ML estimates:

With ML-r2SCAN+rVV10, we obtain for Cu2Al2Se3S (P-1) a shear modulus of 29.3 GPa.